Machine-learning estimates, not calculations

Within ML-estimated r2SCAN+rVV10, Ccce AuSn4(001) on R-3m MgAl2Se4(0001) (remark: this method failed a lab check: work of separation) is found to have a work of separation of 0.26 J/m².

Within ML-estimated r2SCAN+rVV10, the TaN (10-10) (P-62m)/cubic RbI (110) interface (remark: this method failed a lab check: work of separation) is found to have a work of separation of 0.88 J/m².

Within ML-estimated r2SCAN+rVV10, the face-centered cubic Au (111)/orthorhombic ZrTe5 (021) interface is found to have a work of separation of 0.91 J/m².

P6/mmm BaAg5(0001) on F-43m CuI(110) was studied in ML-estimated r2SCAN+rVV10 (remark: this method failed a lab check: work of separation), where its work of separation equals 0.95 J/m².

Cmcm YGe(001) on Fm-3m Al(111) was studied in ML-estimated r2SCAN+rVV10, where its work of separation equals 1.66 J/m².

the tetragonal WSi2 (101)/full-Heusler Co2MnGe (110) interface was studied in ML-estimated r2SCAN+rVV10, where its work of separation equals 3.64 J/m².

Within ML-estimated r2SCAN+rVV10, Pm-3m MgAg(100) on P-31c Ti6O(10-10) is found to have a work of separation of 2.86 J/m².

Within ML-estimated r2SCAN+rVV10, the orthorhombic LaRh (010)/cubic GaAs (100) interface (remark: this method failed a lab check: work of separation) is found to have a work of separation of 2.63 J/m².

a Cu3Au (111) coating on KCl (001) was studied in ML-estimated r2SCAN+rVV10 (remark: this method failed a lab check: a work of adhesion's change between two substrates), where its work of separation equals 0.39 J/m².

a CuAu (101) coating on YSi (111) was studied in ML-estimated r2SCAN+rVV10 (remark: this method has passed no lab check, and failed one on pairs that react), where its work of separation equals 2.21 J/m².

F-43m InP(110) on I-42d ZnGeAs2(101) was studied in ML-estimated r2SCAN+rVV10, where its work of separation equals 0.91 J/m².

Cmc21 Zn2PN3(100) on R-3m NaInSe2(10-14) was studied in ML-estimated r2SCAN+rVV10, where its work of separation equals 0.62 J/m².

a Rh (001) coating on Ta-terminated Ta2B (001) was studied in ML-estimated r2SCAN+rVV10 (remark: this method has passed no lab check, and failed one on pairs that react), where its work of separation equals 6.15 J/m².

a W (110) coating on MoC (10−10) was studied in ML-estimated r2SCAN+rVV10 (remark: this method has passed no lab check, and failed one on pairs that react), where its work of separation equals 6.11 J/m².

Within ML-estimated r2SCAN+rVV10, the hexagonal WN (0001)/tetragonal Ta5Si3 (101) interface is found to have a work of separation of 6.21 J/m².

the hexagonal close-packed Os (0001)/hexagonal NiSb (10-11) interface was studied in ML-estimated r2SCAN+rVV10, where its work of separation equals 3.27 J/m².